Machine-learning estimates for materials that may not exist (not calculations):

## ZnBaCrF7 (P-1)
ML-DFT (r2SCAN) results
energy change from FM to the most stable non-FM ordering: -2 meV per magnetic atom

## KN₁₂NbSc₄Sr₅V (P4mm, no. 99)
ML-DFT (r2SCAN) results
energy change from FM to the most stable non-FM ordering: 0 meV per magnetic atom

## Mn7ScS8 (Fm-3m)
ML-DFT (r2SCAN) results
energy change from FM to the most stable non-FM ordering: -82 meV per magnetic atom

## CoLi₃Na₂O₄ (Pnnm, no. 58)
ML-r²SCAN+U+rVV10 results
energy change from FM to the most stable non-FM ordering: -7 meV per magnetic atom

## CrP₆₄Rh₁₅ (C2, no. 5)
ML-DFT (r2SCAN) results
energy change from FM to the most stable non-FM ordering: -1 meV per magnetic atom

## AlCoInO₄ (P222₁, no. 17)
ML-r²SCAN+U results
energy change from FM to the most stable non-FM ordering: -14 meV per magnetic atom

## HMg₂Mn₄Ni₁₈Pd₁₂ (C2/m, no. 12)
ML-DFT (r2SCAN) results
energy change from FM to the most stable non-FM ordering: 10 meV per magnetic atom

## Ag₂CoSSe₃ (Pc, no. 7)
ML-r²SCAN+rVV10 results
energy change from FM to the most stable non-FM ordering: -7 meV per magnetic atom